Surrogate-model predictions

1. C2/m Sr2Ru3O10(10-1) on Pnma IrGe(001): ML-predicted r²SCAN+rVV10 ideal work of separation 2.03 J m⁻²
2. film of δ-NbN(100) on MgAu(111): ML-predicted r²SCAN+rVV10 ideal work of separation 1.47 J m⁻²
3. Fm-3m NiSi2(110) on P4/mmm TiAl(001): ML-predicted r²SCAN+rVV10 ideal work of separation 4.12 J m⁻²
4. film of molybdenum disilicide (110) on CoGa(111): ML-predicted r²SCAN+rVV10 ideal work of separation 4.4 J m⁻²
5. lanthanum indate (100) with an Al₃Sc(111) overlayer: ML-predicted r²SCAN+rVV10 (remark: this method failed a lab check: a work of adhesion's change between two substrates) ideal work of separation 2.03 J m⁻²
6. ruthenium diboride (110) with a barium(110) overlayer: ML-predicted r²SCAN+rVV10 (remark: this method has passed no lab check, and failed one on pairs that react) ideal work of separation 2 J m⁻²
7. film of HoTl(100) on barium hexafluorostannate (01-12): ML-predicted r²SCAN+rVV10 (remark: this method failed a lab check: work of separation) ideal work of separation 3.58 J m⁻²
8. Fd-3m TiW(100) [bcc (100)] on C2/m Ta2Te3(20-1): ML-predicted r²SCAN+rVV10 ideal work of separation 1.68 J m⁻²